Estimated by a model fitted to DFT

[ML-estimated r2SCAN] SiC in F-43m, magnesium migration by the vacancy mechanism, 3C, on C's site, paired with a vacancy of C, charge -2: migration energy = 4.76 eV
[ML-estimated r2SCAN] tetragonal ZrO2, S interstitial with charge -2: activation energy for migration = 1.31 eV
[surrogate r2SCAN] zircon, ZrSiO4, S(i) with charge -2: migration barrier = 0.39 eV
[surrogate r2SCAN] SrTiO3 in I4/mcm, Ni migration by the interstitial mechanism, tetragonal, charge +2: migration barrier = 2.06 eV
[ML-estimated HSE06] ZnTe, 0 state of vacancy-mediated O_Te (V_Te partner), zinc-blende: diffusion barrier = 2.01 eV
[ML-estimated HSE06] CaF2 in Fm-3m, Ge_Ca with a neighbouring V_Ca in the -2 charge state, fluorite-type: migration barrier = 1.74 eV
[surrogate HSE06] Ge, Mo(i)^+3, diamond-cubic: migration barrier = 1.41 eV
[ML-predicted r2SCAN] Y3Al5O12 in Ia-3d, diffusing Br interstitials in charge state -1, garnet: migration barrier = 0.97 eV
[surrogate HSE06] crystalline InGaZnO4, with Ga and Zn ordered in rows, mobile interstitial S carrying total charge -2: diffusion barrier = 1.24 eV
[ML-estimated r2SCAN] zinc-blende InP, Pt on interstitial sites carrying total charge +1: kinetic barrier to long-range diffusion = 0.6 eV
[ML-predicted r2SCAN] In2O3, +2 state of interstitial Mo atoms, bixbyite: activation energy for migration = 1.65 eV
[surrogate HSE06] YF3, interstitial Co atom with charge +3, orthorhombic: rate-limiting migration barrier = 2.05 eV